# Neural-network predictions

formula	space group	case	functional	remark	result
antimony(0001)/single-layer h-BN	-	-	ML-r²SCAN+rVV10 with HSE06 band edges	this method failed a lab check	n-type barrier height 3.1 eV
Ba2ZnN	P4/nmm, No. 129	-	ML-r2SCAN	-	compression modulus 28 GPa
58.7Al2O3-25.4SrO-15.9SiO2 glass (mol%)	-	-	ML-r2SCAN	a learned potential made the glass	predicted Eg (with band tails) 4.1 eV
EuAg4Ga	P-6m2	-	ML-r2SCAN	-	enthalpy of formation -0.2 eV/atom
Ti2YPdAl2	I-42d, No. 122	-	ML-r2SCAN	-	compression modulus 101 GPa
YMg13CrPt8	P4/mmm, No. 123	paired Y-on-Pt and Pt-on-Y antisites, charge: 0	ML-r2SCAN	-	formation energy of a pair of neighbouring anti-site defects 2.8 eV
β-Ga0.5Al1.5O3/β-Al1.25In0.5Ga0.25O3 heterojunction, pseudomorphic on β-AlGaO3(010)	-	-	an ML model of a dielectric-dependent hybrid+SOC	this method failed a lab check	barrier height for electrons going from β-Al1.5Ga0.5O3 to β-Al1.25In0.5Ga0.25O3 -1.3 eV
La4AuSb5	C2/m, No. 12	-	ML-r²SCAN+rVV10	-	enthalpy of formation -1.2 eV/atom
tin tungstate (010) (Pnna)/strontium pyrotantalate (010) (Cmcm) stack	-	-	ML-r²SCAN+rVV10	this method failed a lab check	interface separation energy 0.6 J/m²
C31H41ClMgP5O	P1, No. 1	-	ML-HSE06	-	predicted energy band gap 3.0 eV
Zn2Be7S8	P-4m2, No. 115	(113)-oriented surface, from the bulk band edges	ML-HSE06	-	ionization potential 5.5 eV
Ga0.4375In0.5625As/In0.8125Ga0.1875As0.875P0.125 heterojunction, pseudomorphic on InP(110)	-	-	ML-HSE06+SOC	this method failed a lab check	barrier height for holes going from In0.5625Ga0.4375As to In0.8125Ga0.1875As0.875P0.125 0.0 eV
Li4CoPoO6	C2, No. 5	-	ML-r²SCAN+U+rVV10 and HSE06	-	static k value 15
copper(111)/single-layer bismuth oxychloride	-	-	ML-r²SCAN+rVV10	-	Wad (unrelaxed) 0.4 J/m²
MgMoAl	Cmcm, No. 63	-	ML-r2SCAN	-	compression modulus 108 GPa
KInS2	I-42d, No. 122	-	ML-r2SCAN	-	electronic part of the relative permittivity at the r²SCAN level 4.2
CoMgGaAl	Pmmm	-	ML-r2SCAN	-	enthalpy of formation -0.1 eV/atom
Zr3TaCo8	R3m	-	ML-r2SCAN	-	enthalpy of formation -0.2 eV/atom
Hf	P63/mmc	dilute Al solute	ML-r2SCAN	-	solution energy referenced to the solute's elemental chemical potential -0.6 eV
Sb34S29Te22Se15 glass	-	-	ML-r²SCAN+rVV10	a learned potential made the glass	energy of formation from the elements -0.1 eV/atom
GeC	P3m1, No. 156	phosphorus replacing germanium	ML-HSE06	further charges may be stable	(1+/0) CTL above the VBM 2.5 eV
SnIrSi	Pnma, No. 62	(210)-oriented surface	ML-PBEsol	-	vacuum work function 4.7 eV
69.3SiO2-26.8P2O5-3.9Ta2O5 glass (mol%)	-	-	ML-r²SCAN+rVV10	a learned potential made the glass	energy of formation from the elements -2.7 eV/atom
Cs4FeMo3O12	P2_1, No. 4	-	ML-r²SCAN+U	-	predicted energy band gap 2.5 eV
Hg2CaZnS4	I-42m, No. 121	aluminum replacing zinc	ML-HSE06	further charges may be stable	(1+/0) CTL above the VBM 1.9 eV
PdPb2Bi2	Cmcm, No. 63	(023)-oriented surface	ML-r2SCAN	-	vacuum work function 4.0 eV
amorphous As40S47Se13	-	-	an ML model of a learned potential	-	density ρ 3.3 g/cm3
Cu3VS4(110) (P-43m)/lithium zinc phosphide (110) (F-43m) stack	-	-	ML-r²SCAN+rVV10	this method failed a lab check	interface separation energy 1.0 J/m²
HgNdVS4	Imma	-	ML-r2SCAN	-	electron band mass 1.4 mₑ
Ba3As14	R-3m, No. 166	arsenic vacancy, growth conditions most conducive to defect formation	ML-r²SCAN+rVV10 with HSE06 band edges	further charges may be stable	formation energy ΔEf with the Fermi level at the center of the bandgap 1.2 eV
CuNbO2	P6_3/mmc, No. 194	paired Cu-on-Nb and Nb-on-Cu antisites, charge: 0	ML-r2SCAN	-	formation energy of a pair of neighbouring anti-site defects 4.2 eV
CaMg2Sb2(0001) (P-3m1) with a lithium bromide (100) (Fm-3m) overlayer	-	-	ML-r²SCAN+rVV10 with HSE06 band edges	-	barrier height for holes going from LiBr to CaMg2Sb2 -3.7 eV